Estimated by a model fitted to DFT

According to surrogate r²SCAN+rVV10, a film of α-V2C(010) on orthorhombic scandium monogermanide (010) has an interfacial work of separation of 2.96 J m-2.
According to surrogate r²SCAN+rVV10, a film of cubic hafnium nitride (100) on cubic Sc4C3(100) (remark: this method failed a lab check: work of separation) has an interfacial work of separation of 2.96 J m-2.
According to surrogate r²SCAN+rVV10, a film of orthorhombic tin monosulfide (100) on cubic barium fluoride (111) has an interfacial work of separation of 0.31 J m-2.
According to surrogate r²SCAN+rVV10, P63mc PbI2(0001) [4H polytype] on R-3m Bi2Te3(0001) has an interfacial work of separation of 0.23 J m-2.
According to surrogate r²SCAN+rVV10, a film of bcc tungsten(110) on cubic ScPd3(100) has an interfacial work of separation of 4.32 J m-2.
At the surrogate r²SCAN+rVV10 level, R-3m Ba3Nb2O8(01-12) on Pm-3m BaSnO3(100) shows an interfacial work of separation of 1.33 J m-2.
According to surrogate r²SCAN+rVV10, a film of orthorhombic trinickel boride (010) on orthorhombic calcium orthostannate (111) (remark: this method failed a lab check: work of separation) has an interfacial work of separation of 1.8 J m-2.
At the surrogate r²SCAN+rVV10 level, a film of cubic zirconium carbide (100) on cubic YPt3(100) shows an interfacial work of separation of 3.46 J m-2.
According to surrogate r²SCAN+rVV10, C2/m Ga2O3(100) on Pnnm Bi2O2S(110) has an interfacial work of separation of 0.46 J m-2.
At the surrogate r²SCAN+rVV10 level, P4132 Ta3Al2C(110) on Pm-3m LaPb3(110) shows an interfacial work of separation of 2.3 J m-2.
At the surrogate r²SCAN+rVV10 level, a film of tetragonal tetrapalladium sulfide (100) on α-CdP2(100) (remark: this method failed a lab check: work of separation) shows an interfacial work of separation of 2.39 J m-2.
At the surrogate r²SCAN+rVV10 level, a film of rhombohedral KPrTe2(10-14) on tetragonal tellurium dioxide (101) shows an interfacial work of separation of 0.77 J m-2.
According to surrogate r²SCAN+rVV10, Pnnm CuSe2(101) on Im-3m Ta(110) has an interfacial work of separation of 4.3 J m-2.
According to surrogate r²SCAN+rVV10, a film of orthorhombic SrCaSi(100) on trigonal samarium oxysulfide (0001) has an interfacial work of separation of 0.74 J m-2.
According to surrogate r²SCAN+rVV10, a film of tetragonal Nb5Se4(110) on B20 PdGa(110) has an interfacial work of separation of 1.34 J m-2.
At the surrogate r²SCAN+rVV10 level, a film of cubic ScNiSb(110) on half-Heusler NdPdBi(110) shows an interfacial work of separation of 1.86 J m-2.
According to surrogate r²SCAN+rVV10, a film of trigonal zirconium ditelluride (0001) on tetragonal neodymium oxybromide (001) (remark: this method failed a lab check: work of separation) has an interfacial work of separation of 0.2 J m-2.
According to surrogate r²SCAN+rVV10, Pm-3m CoGa(111) on Fd-3m Ge(111) (remark: this method failed a lab check: work of separation) has an interfacial work of separation of 3.46 J m-2.
At the surrogate r²SCAN+rVV10 level, a film of hexagonal lanthanum(0001) on trigonal tin diselenide (0001) (remark: this method failed a lab check: work of separation) shows an interfacial work of separation of 3.01 J m-2.
According to surrogate r²SCAN+rVV10, a film of L12 VRh3(111) on orthorhombic thorium diselenide (001) (remark: this method failed a lab check: work of separation) has an interfacial work of separation of 2.05 J m-2.
At the surrogate r²SCAN+rVV10 level, a film of tetragonal tungsten disilicide (101) on cubic cesium hexafluorogermanate (110) (remark: this method failed a lab check: work of separation) shows an interfacial work of separation of 0.49 J m-2.
According to surrogate r²SCAN+rVV10, a film of tetragonal titanium hydride (112) on hexagonal beryllium(0001) has an interfacial work of separation of 2.38 J m-2.
According to surrogate r²SCAN+rVV10, a film of antifluorite potassium sulfide (111) on tetragonal zirconia(100) has an interfacial work of separation of 0.47 J m-2.
According to surrogate r²SCAN+rVV10, P4/mmm MnPt(110) on I-42d SiO2(100) (remark: this method failed a lab check: work of separation) has an interfacial work of separation of 1.87 J m-2.